Ba3Sn2O7 (barium tin oxide) (I4/mmm) was studied in ML-r²SCANh, where its electronic contribution to the dielectric constant equals 3.92.